These calculated values have been blurred a little, so none is exact

When the nearest-neighbour configuration of an interstitial O atom and one Al atom in place of a host Si atom in 4H-SiC (P63mc) is calculated with approximate HSE06, the ε(0/-1) − E_V is 1.33 eV.
When S on O's site next to interstitial N in monoclinic HfO2 is calculated with approximate HSE06 (remark: S_O–N_i(-1) can rearrange into a lower defect; S_O–N_i(-3) may not be converged; S_O–N_i can rearrange into a lower defect; a level of S_O–N_i may be missing), the ε(-1/-3) referenced to the valence band edge is 3.77 eV.